Surrogate-model predictions

crystal  space group  system  functional  remark  result
quartz (SiO2)  P3221  Ba on Si's site next to C on Si's site  ML-HSE06  shallow levels aren't counted  0/-1 charge-state transition energy above the VBM 2.65 eV
hexagonal La2O3  -  complex of one N atom in place of a host O atom and C substituting for La at nearest-neighbour separation  ML-predicted HSE06  shallow levels aren't counted  transition level for -4/-6 relative to the VBM 4.7 eV
bixbyite In2O3  -  1NN complex of interstitial Cu with a single F interstitial  surrogate HSE06  shallow levels aren't counted  transition level for +2/+1 relative to the VBM 0.59 eV
B1 MgO  -  substitutional Ba on the Mg sublattice paired with a vacant O site  ML-predicted HSE06  shallow levels aren't counted  transition level above valence band (+2/+1) 2.93 eV
4H-SiC  -  substitutional Be impurity at the Si site adjacent to a substitutional vanadium impurity at the Si site  ML-hybrid DFT (HSE06)  shallow levels aren't counted  transition level above valence band (-1/-2) 1.96 eV
hexagonal BN  -  interstitial H paired with Li at a site normally held by B at nearest-neighbour distance  surrogate HSE06  shallow levels aren't counted  transition level above valence band (+1/0) 0.63 eV
SiGe, ordered as zinc blende (the real alloy is random)  -  Ba on Si's site next to O on Si's site  ML-HSE06  shallow levels aren't counted  -1/-2 thermodynamic level (from VBM) 0.98 eV
rutile TiO2  -  La at a site normally held by Ti and one Si atom in place of a host Ti atom side by side  ML-estimated HSE06  shallow levels aren't counted  +1/0 level relative to the VBM 0.54 eV